1. CaSiO3 (P-1): ML-r²SCAN mean linear thermal expansion at 300 K 8.9 ppm/K
2. BaScCuGe7 (Pmm2): ML-r²SCAN mean linear thermal expansion at 300 K 15.2 ppm/K
3. MgSi (Cmcm): ML-r²SCAN mean linear thermal expansion at 300 K 15.7 ppm/K
4. La3Ca4 (I-43d): ML-r²SCAN+rVV10 mean linear thermal expansion at 300 K 15.5 ppm/K
5. Y5HfMgRhO12 (R3): ML-r²SCAN mean linear thermal expansion at 300 K 7.0 ppm/K
6. Te2Zn (I4/mmm): ML-r²SCAN, quasi-harmonic to first order mean linear thermal expansion at 300 K by r2SCAN 19.5 10⁻⁶/K
7. BaBeF4 (I41/amd): ML-r²SCAN, quasi-harmonic to first order mean linear thermal expansion at 300 K by r2SCAN 13.3 10⁻⁶/K
8. α-Zn3V2O8: ML-r²SCAN mean linear thermal expansion at 300 K 9.9 ppm/K